Surrogate-model predictions

SiGe (F-43m), B migration by the interstitial mechanism, ordered zinc-blende, charge 0 by ML-r2SCAN → rate-limiting migration barrier 0.73 eV
wurtzite GaN (P63mc), complex of a Lu_Ga substitution and Zn substituting for Ga by ML-predicted HSE06 → energy released by the reaction Lu_Ga(0) + Zn_Ga(-1) → Lu_Ga–Zn_Ga(-1) 0.05 eV
rock-salt MgO, Al on interstitial sites in charge state -1 by ML-estimated HSE06 → long-range migration barrier 1.35 eV
zircon-type HfSiO4, 1NN complex of Sn substituting for Si with an extra Co atom between lattice sites by surrogate HSE06 (remark: shallow levels aren't counted) → transition level below conduction band (-1/-2) 0.88 eV
sinoite (Si2N2O), single Li interstitial and a vacant O site on neighbouring sites by surrogate HSE06 (remark: shallow levels aren't counted) → transition level for +3/+1 relative to the VBM 0.45 eV
α-Al2O3 (R-3c), Na interstitial and the Mg-on-Al substitution side by side by surrogate HSE06 (remark: shallow levels aren't counted) → +1/0 charge-state transition energy above the VBM 0.37 eV
wurtzite ZnO, first-neighbour pair formed by the La_Zn substitutional defect and the Cu_Zn substitutional defect by ML-predicted HSE06 → binding energy (Fermi level at the conduction band's bottom) 0.46 eV
β-Ga2O3 (C2/m), N on O's site next to interstitial Cu by estimated HSE06 → pair binding energy at total charge +1 0.75 eV
monoclinic HfO2, nearest-neighbour configuration of substitutional I on the O site and a single N atom replacing O by ML-HSE06 → neutral complex dissociation energy 4.17 eV
SiC (P63mc), interstitially diffusing In, q = -1, 4H by surrogate r2SCAN → energy barrier for diffusion (excluding formation) 2.04 eV
β-Si3N4, complex of a C interstitial and interstitial Mn by ML-estimated HSE06 → binding energy (positive if they attract) (C_i(-2) + Mn_i(0) → C_i–Mn_i(-2)) 1.42 eV
bixbyite Sc2O3, interstitial Sb atoms [+5] by ML-HSE06 → long-range migration barrier 2.51 eV
bulk 2H-WS2, single Nb atom replacing W and the B_W substitutional defect on neighbouring sites by estimated HSE06 → fixed-charge binding energy for B_W(-1) + Nb_W(-1) → B_W–Nb_W(-2) -0.41 eV
zinc-blende GaAs, single Cd atom replacing Ga and O occupying one As site side by side by ML-estimated HSE06 (remark: shallow levels aren't counted) → ε(0/-2) above the valence band maximum 1.32 eV
zinc-blende BAs, nearest-neighbour pair of an empty As lattice site and Te occupying one As site by ML-predicted HSE06 → Fermi-level-dependent binding energy at the conduction band's bottom 0.96 eV
HfZrO4 (Pc), Al substituting for Zr immediately neighbouring Ge occupying one Hf site, an ordered alloy by ML-estimated HSE06 (remark: shallow levels aren't counted) → transition level above valence band (+1/0) 0.81 eV
cubic Y2O3, 1NN complex of the Cu_i defect with In at a site normally held by Y by ML-HSE06 (remark: shallow levels aren't counted) → +2/+1 thermodynamic level (from VBM) 2.18 eV
ZnSe (F-43m), Ba on the Zn site paired with a Zn vacancy in charge state -2, zinc-blende by surrogate r2SCAN → migration barrier 1.87 eV
α-quartz SiO2, complex of Sr occupying one Si site and the Be-on-Si substitution at nearest-neighbour separation by ML-HSE06 (remark: shallow levels aren't counted) → transition level above valence band (-3/-4) 5.09 eV
cubic diamond (C), complex of a substitutional vanadium impurity and a substitutional beryllium impurity by ML-HSE06 → binding energy (positive if they attract) (Fermi level at the valence band's top) 3.75 eV
NiSi2 (Fm-3m), In migration by the vacancy mechanism, fluorite-type, on Si's site, paired with a vacancy of Si by ML-predicted r2SCAN → migration barrier 1.92 eV
wurtzite BeO, complex of substitutional Li on the Be sublattice and the Be vacancy by surrogate HSE06 (remark: shallow levels aren't counted) → energy of the -1/-2 transition below the conduction band bottom 6.97 eV
ZnS (F-43m), Sc migration by the vacancy mechanism, zinc-blende, on Zn's site, paired with a vacancy of Zn, charge -1 by ML-r2SCAN → migration barrier 1.39 eV
monoclinic ZrO2 (P21/c), P at a site normally held by O directly beside a single Na interstitial by estimated HSE06 (remark: shallow levels aren't counted) → transition level above valence band (+4/0) 2.33 eV
zinc-blende AlAs (F-43m), Si atom occupying an Al site beside a N atom occupying an As site by ML-estimated HSE06 (remark: shallow levels aren't counted) → ε(+1/-1) − E_V 1.78 eV
wurtzite AlN (P63mc), complex of a C atom occupying a N site and a Ni_i interstitial by ML-predicted HSE06 (remark: shallow levels aren't counted) → energy of the 0/-1 transition above the valence band top 3.51 eV
zinc-blende InP, aluminum at an indium site next to fluorine on the phosphorus site by ML-predicted HSE06 (remark: shallow levels aren't counted) → transition level above valence band (+2/0) 0.94 eV
fluorite CaF2, chlorine replacing a fluorine atom next to interstitial hydrogen by ML-predicted HSE06 → binding energy for Cl_F(+1) + H_i(+1) → Cl_F–H_i(+2) 0.01 eV
rutile GeO2, interstitial B atoms in charge state +3 by ML-estimated r2SCAN → migration energy 0.95 eV
tetragonal SrTiO3, first-neighbour pair formed by a single Y atom replacing Sr and Na at a site normally held by Ti by ML-predicted HSE06 → binding energy with the Fermi level at the host's own trapped hole's level 0.11 eV
silicon, Si_i defect adjacent to one Ag atom in place of a host Si atom by ML-HSE06 → binding energy at E_F = the valence band's top 2.28 eV
CdTe (F-43m), Te-site N with an adjacent Te vacancy with charge -1, zinc-blende by estimated r2SCAN → long-range migration barrier 1.91 eV